Estimates, from a fitted model

ML-estimated bulk modulus [GPa]
Ti3GaBN (space group P63/mmc): 188
O2 Si2 Tb5 (space group Cmce): 103
Cr2 In2 O9: 43.9
C12 Ga12 Gd4 Ge7 Mg2: 104
Al9 Ba1 Mn2: 73
Cd1 Ga1: 55
Li2Y2Ga2TeO10: 132
C1 Co1 Ti2: 176
NdAl2O4: 175
Rb2CuCl2O7: 20.3
Mg1 P2: 51
CrMnSiCo: 208
B1 Be1 Ta1 (space group Cmcm): 255
CuBiTeS: 53
Nb6 O7 Si12 V2: 179
Cl3 Fe1 O9: 22.8
Hf0.92Se0.85Zr0.15: 110
Zr0.5Al0.5C0.91: 196
Zn1.9008Cu0.0192Ti1.04O4: 166
K1 O2 Tl1: 84
BaCe0.91Y0.09O2.925: 107
F6 Ga1 K1 Mg1: 56
Gd0.008Y0.992As0.994P0.006O4: 142
CeTbO3: 141